Task: estimate the ML-DFT (r2SCAN) result for crystalline RuW on amorphous SiO2 (remark: a learned potential made the glass).
Answer: ideal work of separation with unrelaxed surfaces 1.5 J/m^2

Q: What does ML-DFT (r2SCAN) give for a crystalline Hf$_3$VN$_4$ gate on a-HfSiO$_4$ (remark: a learned potential made the glass)?
A: The ideal work of separation with unrelaxed surfaces is 0.9 J/m^2.